Surrogate-model predictions

Within ML-predicted r2SCAN+rVV10, a cubic Mo3Al2C(110)/cubic Na(110) junction is found to have an interface separation energy of 1.35 J m⁻². corundum-type In2O3(11−20) with a Re(0001) overlayer was studied in ML-predicted r2SCAN+rVV10 (remark: this method failed a lab check: a work of adhesion's change between two substrates), where its work of interfacial separation per unit area equals 2.46 J m⁻². Within ML-predicted r2SCAN+rVV10, P4/mbm Hf3Ge2(110) on Fm-3m NaBr(110) (remark: this method failed a lab check: work of separation) is found to have an interface separation energy of 0.74 J m⁻². a monoclinic TaSb2(001)/orthorhombic Pd7Se4(010) junction was studied in ML-predicted r2SCAN+rVV10, where its interface separation energy equals 2.97 J m⁻². Within ML-predicted r2SCAN+rVV10, a rhombohedral La4Ti3O12(01-12)/cubic Rb2S(111) junction is found to have an interface separation energy of 0.98 J m⁻². Within ML-predicted r2SCAN+rVV10, polar orthorhombic hafnia-type HfO2(210) with a Cu(111) overlayer (remark: this method failed a lab check: a work of adhesion's change between two substrates) is found to have a work of interfacial separation per unit area of 1.17 J m⁻². an orthorhombic BaCl2(001)/orthorhombic BaCu2S2(001) junction was studied in ML-predicted r2SCAN+rVV10, where its interface separation energy equals 0.61 J m⁻². a cubic Co2FeAl(111)/tetragonal PtS(101) junction was studied in ML-predicted r2SCAN+rVV10 (remark: this method failed a lab check: work of separation), where its interface separation energy equals 2.81 J m⁻². a monoclinic Li3TaO4(001)/tetragonal Cu2ZnGeTe4(100) junction was studied in ML-predicted r2SCAN+rVV10, where its interface separation energy equals 0.28 J m⁻². a cubic Ag(110)/tetragonal La2BiO2(101) junction was studied in ML-predicted r2SCAN+rVV10, where its interface separation energy equals 1.22 J m⁻². a cubic MgAu(111)/trigonal CaMg2N2(0001) junction was studied in ML-predicted r2SCAN+rVV10 (remark: this method failed a lab check: work of separation), where its interface separation energy equals 1.18 J m⁻². I4/mmm TaNi2(001) on F-43m YNiSb(100) was studied in ML-predicted r2SCAN+rVV10 (remark: this method failed a lab check: work of separation), where its interface separation energy equals 3 J m⁻². Within ML-predicted r2SCAN+rVV10, Zn(0001) on TaN-ended Ta2N(11−21) (ε-Fe2N structure) (remark: this method has passed no lab check, and failed one on pairs that react) is found to have a work of interfacial separation per unit area of 2.56 J m⁻². a cubic Cr(110)/cubic CoSi2(110) junction was studied in ML-predicted r2SCAN+rVV10, where its interface separation energy equals 4.08 J m⁻². Within ML-predicted r2SCAN+rVV10, a cubic ZrW2(100)/rhombohedral Sb(0001) junction is found to have an interface separation energy of 2.82 J m⁻². Within ML-predicted r2SCAN+rVV10, a hexagonal NbN(10-10)/cubic TmIn3(100) junction is found to have an interface separation energy of 2.01 J m⁻². a cubic Pt(111)/trigonal Li2CeP2(0001) junction was studied in ML-predicted r2SCAN+rVV10 (remark: this method failed a lab check: work of separation), where its interface separation energy equals 1.98 J m⁻². Within ML-predicted r2SCAN+rVV10, a cubic HoAs(100)/cubic Pd13Te3(100) junction is found to have an interface separation energy of 2.14 J m⁻². Within ML-predicted r2SCAN+rVV10, a hexagonal Ti5Si3(10-11)/cubic ErMg(110) junction is found to have an interface separation energy of 2.61 J m⁻². Within ML-predicted r2SCAN+rVV10, a cubic V(110)/tetragonal LaOF(100) junction (remark: this method failed a lab check: work of separation) is found to have an interface separation energy of 1.72 J m⁻². a cubic Li(110)/cubic V(111) junction was studied in ML-predicted r2SCAN+rVV10, where its interface separation energy equals 2.05 J m⁻². a cubic SrMg(110)/cubic TiRu(100) junction was studied in ML-predicted r2SCAN+rVV10, where its interface separation energy equals 2.74 J m⁻². Within ML-predicted r2SCAN+rVV10, a tetragonal Ta2B(001)/tetragonal Pt2Si(100) junction is found to have an interface separation energy of 4.56 J m⁻². a hexagonal CdSe(0001)B/cubic GeTe(111) junction was studied in ML-predicted r2SCAN+rVV10, where its interface separation energy equals 0.86 J m⁻². Within ML-predicted r2SCAN+rVV10, P63/mmc AlTi4N3(0001) on P21/c Sr2B2O5(101) (remark: this method failed a lab check: work of separation) is found to have an interface separation energy of 0.62 J m⁻². Within ML-predicted r2SCAN+rVV10, Pm-3m Ti3AlN(110) on Cmmm Ta5B6(010) is found to have an interface separation energy of 5.22 J m⁻². Within ML-predicted r2SCAN+rVV10, P-6m2 TaN(10-11) on Pm-3m RuAl(111) is found to have an interface separation energy of 4.8 J m⁻². Within ML-predicted r2SCAN+rVV10, a cubic Ti3AlN(110)/orthorhombic InS(100) junction (remark: this method failed a lab check: work of separation) is found to have an interface separation energy of 3.08 J m⁻². Within ML-predicted r2SCAN+rVV10, Pm-3m HoMg(110) on Pnma BaCO3(101) (remark: this method failed a lab check: work of separation) is found to have an interface separation energy of 1.13 J m⁻². a cubic LaTe(100)/hexagonal NbN(10-10) junction was studied in ML-predicted r2SCAN+rVV10, where its interface separation energy equals 2.03 J m⁻². a tetragonal Ba3SiO5(001)/cubic Ca2Ta2O7(100) junction was studied in ML-predicted r2SCAN+rVV10, where its interface separation energy equals 1.99 J m⁻². Within ML-predicted r2SCAN+rVV10, Pm-3m YAg(111) on Pm-3m LuMg(100) is found to have an interface separation energy of 2.39 J m⁻².